# A fitted model's guesses for possibly hypothetical materials

tetragonal HfSc₉Zn₂CoGe (I4/mmm) / ML-r2SCAN / wavelength of the reflectance dip: 460 nm
Mn8Zn2N3 (Cmmm) / ML-r2SCAN / modulus of elasticity in tension: 198 GPa
tetragonal Pt₃Ru₂Sn intermetallic (P4/mmm) / ML-r2SCAN / unscreened Drude plasma energy: 5.03 eV
tetragonal K₄Mg₃F₁₀ (potassium magnesium fluoride) (I4/mmm) / ML-r2SCAN / effective longitudinal optical phonon frequency: 46.2 meV
monoclinic Th₃Si₅O₁₅ (P2₁/m) / ML-r2SCAN+rVV10 / Debye temperature from the mean phonon frequency: 876 K
tetragonal LaCuAs₂ (lanthanum copper arsenide) (I4/mmm) / ML-r2SCAN / product of bulk resistivity and mean free path (ρ_0λ) along the optimal axis: 15.2 ×10⁻¹⁶ Ω m²
Sr2PtSb3 (Fmmm) / ML-r2SCAN+rVV10 / 400–700 nm absorption cross section per volume of a sphere in water in the small-particle limit: 15.6 μm²/μm³
tetragonal ZrPd₉Pt₂ intermetallic (P4/mmm) / ML-r2SCAN / g(E_F): 1.07 per eV per atom